Read every value below as a machine-learned estimate of what the stated method would give, not as a calculation or measurement. Some random noise has been added.

Estimated relaxed separation work (lower of the values for leaving the impurity on the film or on the substrate) for an overlayer of Ir(001) on LiYF<sub>4</sub>(112) with 1.3e15 F atoms per square centimetre at the buried interface (remark: not checked against measurements) (ML-estimated r2SCAN meta-GGA): about 0.47 J/m^2.
In the case of the Zn(0001)/β-gallia-type Ga<sub>2</sub>O<sub>3</sub>(100) stack with N at 3/4 monolayer coverage between the layers (remark: not checked against measurements), the work of separation after relaxation from ML-estimated r2SCAN meta-GGA is 0.1 J/m^2.
Modelling Al(111) in contact with SnO<sub>2</sub>(110) across an interface containing N at an areal density of 10.5 nm^-2 (remark: this method failed a lab check: a work of adhesion's change between two substrates) with ML-estimated r2SCAN+rVV10, one finds that the impurity-modified work of separation is 2.7 J/m^2.
Checked the ML-estimated r2SCAN meta-GGA work of separation after relaxation for the Rh(001)/La<sub>2</sub>SiO<sub>5</sub>(-101) interface with 0.15 ML of S (remark: not checked against measurements) and got about 0.5 J/m^2.
Checked the ML-estimated r2SCAN meta-GGA relaxed separation work for the Cr(110)/TiB(210) stack with 8.9 atoms/nm² of Cl between the layers (remark: not checked against measurements) and got 0.13 J/m^2.
The ML-estimated r2SCAN meta-GGA film-substrate work of separation (including relaxation, with the impurity remaining on the surface where it is more stable) for the Ru(0001)/rutile-type TiO<sub>2</sub>(110) interface with 9.1 atoms/nm² of N (remark: not checked against measurements) is 0.10 J/m^2.
The predicted relaxed interfacial work of separation for the Au(001)/Al-terminated Nb<sub>2</sub>AlC(0001) boundary decorated with 8.0e14 B atoms per square centimetre (remark: not checked against measurements), using ML-estimated r2SCAN meta-GGA, is 1.3 J/m^2.
We consider Pd(111) on KTaO<sub>3</sub>(110) with 11.9 H atoms per square nanometre where the two meet (remark: not checked against measurements), for which the ML-estimated r2SCAN meta-GGA film-substrate work of separation (including relaxation, with the impurity remaining on the surface where it is more stable) is 0.5 J/m^2.
